Estimates for ideal, clean interfaces

crystal & theory & remark & result \\
\hline
Os(0001) on top of polar orthorhombic hafnia-structured ZrO$_{2}$(100) & estimated r2SCAN+rVV10 & this method failed a lab check: a work of adhesion's change between two substrates & separation work 1.82 J/m2 \\
cubic NdB$_{6}$(111)/L12 ThRh$_{3}$(111) & estimated r2SCAN+rVV10 & - & ideal work of separation (W$_{sep}$) 3.82 J/m2 \\
monoclinic TaSe$_{3}$(001)/trigonal SrZn$_{2}$P$_{2}$(0001) & estimated r2SCAN+rVV10 & this method failed a lab check: work of separation & ideal work of separation (W$_{sep}$) 0.51 J/m2 \\
CaF2-type NiSi$_{2}$(110)/cubic CdTe(110) & estimated r2SCAN+rVV10 & this method failed a lab check: work of separation & ideal work of separation (W$_{sep}$) 0.58 J/m2 \\
Cu3Au-type NbIr$_{3}$(100)/trigonal SrMg$_{2}$As$_{2}$(0001) & estimated r2SCAN+rVV10 & this method failed a lab check: work of separation & ideal work of separation (W$_{sep}$) 2.51 J/m2 \\
Fm-3m Ca(111) on Fd-3m LaRh2(111) & estimated r2SCAN+rVV10 & - & ideal work of separation (W$_{sep}$) 1.79 J/m2 \\
orthorhombic NiGe(101)/body-centered cubic Li(110) & estimated r2SCAN+rVV10 & - & ideal work of separation (W$_{sep}$) 2.13 J/m2 \\
tetragonal FePd(101)/orthorhombic LaGaO$_{3}$(110) & estimated r2SCAN+rVV10 & this method failed a lab check: work of separation & ideal work of separation (W$_{sep}$) 1.21 J/m2 \\
face-centered cubic Pt(100)/tetragonal XeIF$_{7}$(001) & estimated r2SCAN+rVV10 & this method failed a lab check: work of separation & ideal work of separation (W$_{sep}$) 0.3 J/m2 \\
hexagonal Nb$_{4}$AlC$_{3}$(0001)/Cu3Au-type VIr$_{3}$(111) & estimated r2SCAN+rVV10 & - & ideal work of separation (W$_{sep}$) 5.53 J/m2 \\
rutile-type RuO$_{2}$(100)/tetragonal Pd$_{4}$Se(110) & estimated r2SCAN+rVV10 & - & ideal work of separation (W$_{sep}$) 2 J/m2 \\
Fm-3m Co(100) on P-3m1 Pr2O2S(0001) & estimated r2SCAN+rVV10 & this method failed a lab check: work of separation & ideal work of separation (W$_{sep}$) 1.48 J/m2 \\
stannite-type Ag$_{2}$ZnSnS$_{4}$(001)/hexagonal MoS$_{2}$(0001) & estimated r2SCAN+rVV10 & - & ideal work of separation (W$_{sep}$) 0.4 J/m2 \\
cubic AlAs(110)/monoclinic Ga$_{2}$Se$_{3}$(010) & estimated r2SCAN+rVV10 & - & ideal work of separation (W$_{sep}$) 1.41 J/m2 \\
cubic MgAg(100)/NaCl-type ThP(100) & estimated r2SCAN+rVV10 & - & ideal work of separation (W$_{sep}$) 1.41 J/m2 \\
cubic ZrRh$_{3}$(110)/D03 LaMg$_{3}$(110) & estimated r2SCAN+rVV10 & - & ideal work of separation (W$_{sep}$) 3.87 J/m2 \\
monoclinic Ni$_{5}$Ge$_{3}$(100)/tetragonal FeF$_{2}$(001) & estimated r2SCAN+rVV10 & this method failed a lab check: work of separation & ideal work of separation (W$_{sep}$) 1.37 J/m2 \\
trigonal MgCl$_{2}$(0001)/rhombohedral RhF$_{3}$(0001) & estimated r2SCAN+rVV10 & - & ideal work of separation (W$_{sep}$) 0.29 J/m2 \\
trigonal TiTe$_{2}$(0001)/C49 ZrSi$_{2}$(001) & estimated r2SCAN+rVV10 & - & ideal work of separation (W$_{sep}$) 0.64 J/m2 \\
L12 VRh$_{3}$(100)/cubic SrTiO$_{3}$(110) & estimated r2SCAN+rVV10 & this method failed a lab check: work of separation & ideal work of separation (W$_{sep}$) 2.07 J/m2 \\
Pbam Y4C5(110) on P4/mmm FePt(100) & estimated r2SCAN+rVV10 & - & ideal work of separation (W$_{sep}$) 2.96 J/m2 \\
cubic LuPd(110)/cubic GaAs(110) & estimated r2SCAN+rVV10 & this method failed a lab check: work of separation & ideal work of separation (W$_{sep}$) 1.85 J/m2 \\
C2/m CoGe(001) on C2/c LaNbO4(010) & estimated r2SCAN+rVV10 & this method failed a lab check: work of separation & ideal work of separation (W$_{sep}$) 1.14 J/m2 \\
F-43m ZnSe(100) on P-3m1 MgBe2N2(10-11) & estimated r2SCAN+rVV10 & - & ideal work of separation (W$_{sep}$) 0.58 J/m2 \\